Predictions of a model fitted to DFT for materials that may not exist

With ML-r2SCAN+rVV10, we obtain for CuInS<sub>2</sub>(101) covered by Cu<sub>3</sub>VS<sub>4</sub>(100) an interface dipole of -0.80 eV. With ML-r2SCAN+rVV10, we obtain for Fm-3m PbS(100) on P63/mmc InGaO3(10-12) an interface dipole of -1.15 eV. With ML-r2SCAN+rVV10, we obtain for cubic SrZrO<sub>3</sub>(100) covered by YOF(0001) an interface dipole of 0.47 eV. With ML-r2SCAN+rVV10, we obtain for SrMg<sub>2</sub>As<sub>2</sub>(0001) covered by CuGaO<sub>2</sub>(01-12) an interface dipole of 0.62 eV. Calculations on La<sub>2</sub>SiO<sub>5</sub>(100) covered by Mo<sub>2</sub>C(010) with ML-r2SCAN+rVV10 yield an interface dipole of 2.44 eV. With ML-r2SCAN+rVV10, we obtain for GaSb(110) covered by TiS<sub>2</sub>(0001) an interface dipole of 1.40 eV. Calculations on B<sub>4</sub>C(010) covered by AlN(10-10) with ML-r2SCAN+rVV10 yield an interface dipole of -0.82 eV. With ML-r2SCAN+rVV10, we obtain for CuInSe<sub>2</sub>(110) covered by TiRu(110), fit 2 an interface dipole of 0.13 eV.